La₄Ag₃ (No. 166)
functional: ML-r²SCAN
speed of sound (transverse waves): 1.42 km s⁻¹

Sc₃Rh₂Zn₇ (No. 166)
functional: ML-r²SCAN
speed of sound (transverse waves): 2.56 km s⁻¹

TiH₂I₃ (No. 194)
functional: ML-r²SCAN+U
speed of sound (transverse waves): 1.22 km s⁻¹

NiRu4Ir5 (P4/mmm)
functional: ML-r²SCAN
speed of sound (transverse waves): 3.51 km s⁻¹

Ca₂NiSbAsPd (No. 115)
functional: ML-r²SCAN
speed of sound (transverse waves): 2.40 km s⁻¹

HoMgZn₄SiRh₆ (No. 5)
functional: ML-r²SCAN
speed of sound (transverse waves): 2.67 km s⁻¹

Y₂O₂Te (No. 139)
functional: ML-r²SCAN
speed of sound (transverse waves): 2.69 km s⁻¹

Ca₂ScGe (No. 160)
functional: ML-r²SCAN+rVV10
speed of sound (transverse waves): 2.64 km s⁻¹

Sc₅AmSe₄ (No. 87)
functional: ML-r²SCAN
speed of sound (transverse waves): 2.69 km s⁻¹

Y₂RhAgAl₄ (No. 164)
functional: ML-r²SCAN
speed of sound (transverse waves): 3.18 km s⁻¹

Sc3Ta3Si6C10 (R3m)
functional: ML-r²SCAN
speed of sound (transverse waves): 5.02 km s⁻¹

Si5Te8 (P-3m1)
functional: ML-r²SCAN
speed of sound (transverse waves): 1.56 km s⁻¹

Ca₂Mn₉O₁₃ (No. 2)
functional: ML-r²SCAN+U
speed of sound (transverse waves): 3.40 km s⁻¹

YMg2GaSi (I4mm)
functional: ML-r²SCAN
speed of sound (transverse waves): 3.25 km s⁻¹

CuIn₂Se₃S (No. 1)
functional: ML-r²SCAN
speed of sound (transverse waves): 1.52 km s⁻¹

Zr₃Ni₁₃B₂ (No. 191)
functional: ML-r²SCAN
speed of sound (transverse waves): 3.35 km s⁻¹